Estimates from a network trained on simulations for materials that may not exist.

Q: What does ML-r²SCAN give for Ba3ZrAg3Se2F21 (Pnma) (at 300 K)?
A: The isotopically pure lattice thermal conductivity is 0.60 W/(m K).

Q: What does ML-r2SCAN+rVV10 give for Rb2Zn2Te2Se (C2/m)?
A: The predicted band gap is 2.00 eV.

Q: What does ML-r²SCAN give for a (111)-oriented Li3BN2 surface (Ia-3)?
A: The ionization potential is 3.73 eV.

Task: estimate the ML-r2SCAN+rVV10 with HSE06 band edges result for NbAs2(20-1) [C2/m] on LiOH(001) [P4/nmm] (remark: this method failed a lab check).
Answer: electron barrier 3.31 eV

Q: What does ML-r2SCAN+rVV10 give for SiH2O (Amm2)?
A: The shear modulus is 10.9 GPa.

Task: estimate the ML-r2SCAN with HSE06 band edges result for Pb_Bi in BiVO4 (bismuth vanadium oxide) (I41/a) (remark: further charges may be stable).
Answer: transition level above valence band (+1/0) 0.79 eV

Task: estimate the ML-r²SCAN result for Y16CdSi11 (yttrium cadmium silicide) (P-4).
Answer: predicted band gap 0.00 eV

Q: What does ML-r²SCAN give for Ag6TaNbS8 (silver tantalum niobium sulfide) (P-4m2)?
A: The shear modulus is 10.8 GPa.

Task: estimate the ML-HSE06 result for amorphous Ge12Si13As6Se69 (remark: a learned potential made the glass).
Answer: predicted gap without tail states 2.51 eV

Q: What does ML-r2SCAN+rVV10 with HSE06 band edges give for Fm-3m ZrN(100) on Fm-3m CrN(100) (remark: this method failed a lab check)?
A: The electron barrier is 0.26 eV.

Task: estimate the ML-r²SCAN result for CuAuAl2Se4 (I-42m).
Answer: predicted band gap 0.75 eV

Task: estimate the ML-r²SCAN result for the H-terminated diamond(111)/Pt3In interface.
Answer: interface energy 0.23 J/m²

Q: What does ML-HSE06 give for amorphous Ge54As46 (remark: a learned potential made the glass)?
A: The predicted gap without tail states is 1.57 eV.

Q: What does ML-r2SCAN+rVV10 give for CuTiI6 (copper titanium iodide) (C2/m)?
A: The mean electron mass is 1.91 electron masses.

Q: What does ML-RPBE give for a (100) slab of NiIrP (nickel iridium phosphide) (Fm-3m)?
A: The adsorption energy of S by RPBE is -1.28 eV.

Task: estimate the ML-r2SCAN+rVV10 result for amorphous Sb38S32Te30 (remark: a learned potential made the glass).
Answer: Young's modulus 20.3 GPa